Rough figures, taken from calculations and perturbed at random.

According to approximate HSE06 with spin–orbit coupling, the hole barrier from the first layer into the second for the Al0.6875Ga0.3125As0.5625Sb0.4375/InxAl1−xAs (x = 0.1875) heterojunction on a (001) InP substrate equals 0.56 eV.
In approximate HSE06 with spin–orbit coupling, the hole barrier from the first layer into the second associated with the In0.4375Al0.5625P0.1875Sb0.8125/InAs heterojunction on a (001) InAs substrate is about 0.3 eV.
The table lists the approximate HSE06 with spin–orbit coupling hole barrier from the first layer into the second for the AlxGa1−xN (x = 0.3125)/GaN heterojunction on a (10−10) Al0.4375Ga0.5625N substrate (remark: this method failed a lab check: barrier for holes) as -0.23 eV.
The approximate HSE06 with spin–orbit coupling result for the hole barrier from the first layer into the second of In0.375Al0.5625Ga0.0625P/GaAs on Al0.3125Ga0.6875As(001) is -0.79 eV.
Note on the In0.25Al0.5625Ga0.1875As/In0.375Al0.625As0.75Sb0.25 heterojunction on a (001) InP substrate: hole barrier from the first layer into the second with approximate HSE06 with spin–orbit coupling is -0.34 eV.
With the approximate HSE06 with spin–orbit coupling functional, the hole barrier from the first layer into the second for the InxGa1−xN (x = 0.0625)/In0.1875Al0.4375Ga0.375N heterojunction on a (10−10) GaN substrate (remark: this method failed a lab check: barrier for holes) works out to about 0.4 eV.
Question: For CdS0.125Se0.875/InP0.5625Sb0.4375 on GaSb(110), what is the hole barrier from the first layer into the second in approximate HSE06 with spin–orbit coupling? Answer: -1.04 eV.
Density functional theory with approximate dielectric-dependent hybrid with spin–orbit coupling puts the hole barrier from the first layer into the second for the β-(AlxIn1−x)2O3 (x = 0.75)/β-(AlxGa1−x)2O3 (x = 0.125) heterojunction on a (001) β-Ga2O3 substrate (remark: this method failed a lab check: barrier for holes) at about -0.34 eV.
Approximate HSE06 with spin–orbit coupling predicts the hole barrier from the first layer into the second for the Cd0.6875Mg0.3125S0.5Se0.5/ZnSe1−xTex (x = 0.6875) heterojunction on a (001) InP substrate to be -1.17 eV.
The approximate HSE06 with spin–orbit coupling value of the hole barrier from the first layer into the second for Al0.5625Ga0.4375As0.5625Sb0.4375/GaAs0.625Sb0.375 on InP(001) is -0.34 eV.
For the InxAl1−xN (x = 0.3125)/InxGa1−xN (x = 0.125) heterojunction on a (0001) GaN substrate (remark: this method failed a lab check: barrier for holes), approximate HSE06 with spin–orbit coupling gives the hole barrier from the first layer into the second as 0.05 eV.
With the approximate HSE06 with spin–orbit coupling functional, the hole barrier from the first layer into the second for In0.5Al0.0625Ga0.4375As0.75P0.25/InAs0.375P0.625 on InP(110) works out to about -0.10 eV.
The hole barrier from the first layer into the second for GaAs0.0625Sb0.9375/InAs on GaSb(001), according to approximate HSE06 with spin–orbit coupling, is 0.50 eV.
With approximate HSE06 with spin–orbit coupling, the hole barrier from the first layer into the second for In0.5625Ga0.4375As/In0.5625Al0.4375As on In0.5625Al0.4375As(001) is about 0.47 eV.
Estimated hole barrier from the first layer into the second for the Si1−xGex (x = 0.15625)/Si1−xSnx (x = 0.03125) heterojunction on a (001) Si0.75Ge0.25 substrate (approximate HSE06 with spin–orbit coupling): 0.20 eV.
Approximate dielectric-dependent hybrid with spin–orbit coupling predicts the hole barrier from the first layer into the second for KNbO3/Ca0.5Pb0.5Hf0.5Ti0.5O3 on SrTiO3(001) to be about -1.1 eV.
